These calculated values have been blurred a little, so none is exact

## 4H-SiC in P63mc, Al_Si substitutional defect paired with the Si-on-C substitution at nearest-neighbour distance
approximate HSE06 results
binding energy (positive if they attract) (Al_Si(-1) + Si_C(+1) → Al_Si–Si_C(0)): 1.39 eV